None of the values below was calculated or measured; each is a machine-learned estimate of what the named method would yield. Some random noise has been added.

Estimated relaxed separation work (lower of the values for leaving the impurity on the film or on the substrate) for a film of Cd(0001) on TiO2-ended BaTiO3(001) (cubic perovskite structure) with O at 3.2 atoms per nm² at the interface (remark: this method failed a lab check: a work of adhesion's change between two substrates) (ML-r2SCAN+rVV10): 0.7 J/m2.
In the case of the Tl(0001)/CoSi(001) (FeSi structure) interface after the addition of 10.4 atoms/nm² of N (remark: this method has passed no lab check, and failed one on pairs that react), the relaxed film-substrate work of separation from ML-r2SCAN+rVV10 is 1.2 J/m².
At the ML-r2SCAN+rVV10 level, the work of adhesion (energy per area to part the interface into relaxed surfaces, leaving the impurity where the energy is lower) for an interface holding 7.9 atoms of B per square nanometre between Ni(001) and spinel-type MgGa2O4(001) (remark: this method failed a lab check: a work of adhesion's change between two substrates) is 2.0 J/m².
For the Au(001)/bixbyite-type Sc2O3(110) boundary decorated with 1.1e15 atoms/cm² of Cl (remark: not checked against measurements), the work of adhesion (energy per area to part the interface into relaxed surfaces, leaving the impurity where the energy is lower) at the ML-r2SCAN level of theory is 0.46 J/m².
Question: For the Ag(001)/rutile-type IrO2(100) interface with a sheet density of 1.1e15 O atoms per cm² (remark: not checked against measurements), what is the work of separation (relaxed separated slabs minus the joined interface, per unit area, with the impurity on its preferred side) in ML-r2SCAN? Answer: 2.0 J/m².
When CuAu(101) deposited over 11.4 Cl atoms per square nanometre on Ta2Si(112) (CuAl2 structure) (remark: not checked against measurements) is treated with ML-r2SCAN, the relaxed separation energy per unit area is about 0.46 J/m².
